Estimates, from a fitted model

# ML-estimated energy of formation [eV/atom]; ML-estimated shear modulus [GPa]
P2_12_12_1 KB3O5 is -2.66 25.1
C2/m FeSi2O6 is -2.57 47.5
RbY2Cl3O5 is -2.16 19.5
Sr2Tb3Sc3Ti2O15 is -3.68 87
SrAlO4 is -2.54 40.4
SmCrSe3 is -1.41 40.1
Ge8Re3 is -0.04 109
LuCl0.33Br0.67O is -3.26 29.8
Nb8Au is -0.07 58
Gd7Co3 is -0.16 17.6
BiCo is 0.10 54
P2Te3S11 is -0.13 9.2
DyBiS2Cl2 is -1.56 19.8
V2PO is -1.58 94
Sc5O3 is -2.51 75
Cd2SeO5 is -1.20 24.1